amorphous Ge26As26Ga12S36 by ML-r²SCAN+D3 (remark: a learned potential made the glass) → E_form -0.2 eV atom⁻¹